SnMoO5 (I-4m2, tetragonal) by ML-r2SCAN → electronic permittivity by r2SCAN 3.92
AlAsTe (Pnma, orthorhombic) by ML-r2SCAN and r2SCAN+rVV10 → electronic permittivity 9.7
LiCaGeHO4 (I41/amd) by ML-r2SCAN → electronic permittivity by r2SCAN 3.00
Pb3Ge2Al6O16 (Cc, monoclinic) by ML-r2SCAN → electronic permittivity by r2SCAN 3.30
CaCuTeF (P4/nmm) by ML-HSE06 → electronic permittivity 5.89
SrLa2WO7 (Pbcn, orthorhombic) by ML-r2SCAN+U and HSE06 → electronic permittivity 4.12
Ca11Re3PH22 (P-1) by ML-HSE06 → electronic permittivity 4.73
Mn2SiO6 (Pnnm, orthorhombic) by ML-HSE06, on the structure from r2SCAN+U → electronic permittivity 6.51
CsNpO4 (Pbcm, orthorhombic) by ML-r2SCAN → electronic permittivity by r2SCAN 3.95
RbReO4 (P2_1/c, monoclinic) by ML-PBE0 → electronic permittivity 2.35
NdScO3 (Pnma, orthorhombic) by ML-HSE06, on the structure from r2SCAN → electronic permittivity in HSE06 4.24
CdMn2O4 (Pbcm, orthorhombic) by ML-HSE06, on the structure from r2SCAN+U → electronic permittivity 5.23
Ag2Cu4Ta2TeSe7 (Cm) by ML-HSE06 → electronic permittivity 5.88
KLiAgPS4 (I-4) by ML-HSE06 → electronic permittivity 4.35
BaZn3O4 (P3121) by ML-r2SCAN → electronic permittivity 4.10
LiMgPaF8 (I4_1/amd, tetragonal) by ML-r2SCAN → electronic permittivity by r2SCAN 2.22
CaMg5O6 (C2/m) by ML-HSE06 → electronic permittivity 3.07
SrCoO2 (Pca2_1, orthorhombic) by ML-r2SCAN → electronic permittivity by r2SCAN 4.41
H7C4O4 (P-1, triclinic) by ML-r2SCAN → electronic permittivity 2.46
Sn3O4F4 (P-4m2, tetragonal) by ML-r2SCAN → electronic permittivity by r2SCAN 3.08
Ba2SnWO6 (R-3) by ML-r2SCAN → electronic permittivity by r2SCAN 5.86
TlPb2PuBr8 (P2/m) by ML-HSE06 → electronic permittivity 3.91
C16H20CoO10 (P-1) by ML-r2SCAN → electronic permittivity by r2SCAN 2.92
MnInAlSe4 (I-4) by ML-r2SCAN+rVV10 and HSE06 → electronic permittivity 5.79
AgBi3S5 (C2/m, monoclinic) by ML-r2SCAN → electronic permittivity 13.1
ordered Sr0.5Ca3.5NpO6 (P-1, triclinic) by ML-HSE06 → electronic permittivity 3.53
Ba2LuUO6 (Fm-3m, cubic) by ML-HSE06 → electronic permittivity 4.04
ordered MgSnAs0.5P1.5 (C2, monoclinic) by ML-HSE06 → electronic permittivity 8.2
NaO2 (Pnma, orthorhombic) by ML-r2SCAN → electronic permittivity 2.65
Lu2Zn4ThO4S5 (I-4m2, tetragonal) by ML-HSE06 → electronic permittivity 5.11
KFe2Se3 (P4_2/mnm, tetragonal) by ML-r2SCAN and r2SCAN+rVV10 → electronic permittivity 7.00
Li2TbYTe4 (P-1, triclinic) by ML-r2SCAN → electronic permittivity by r2SCAN 7.37